Estimates, from a fitted model

# ML-estimated work function [eV]; ML-estimated volume modulus [GPa]
CeV8Cr2 | 3.4 137
BeTe2 | 4.8 46.9
Er2NiGe2 (P4/mbm) | 3.6 103
Re3P7 | 5.0 212
Ce0.04La0.96B5.86 | 2.6 172
ZrSe1.61S0.39 (P-3m1) | 5.3 36.8
Cu7Se4 | 5.2 79
CoSi3 | 4.9 139
Pd0.05Rh0.95 | 5.2 262
TbTi6 (Pm-3m) | 3.8 87
VPS4 (C2/m) | 5.0 25.1
CsCo2As2 | 1.6 46.6
Ca0.77La0.23B6 | 2.6 165
EuFe1.7Co0.3As2 | 3.4 46.3
Sn4Nb5 | 4.3 138
HgC4N3H5Br2 (P2_1/m) | 5.1 10.5
PdCuO2 | 5.7 156
SbTeCl | 5.2 26.3
BaZn6 | 3.5 57
Cs2GeI6 (Fm-3m) | 5.1 11.6
Yb0.94S0.06 | 2.7 20.5
Mg3PdZn6 | 4.0 75
V6P | 4.4 195
SrCa3O | 2.9 31.2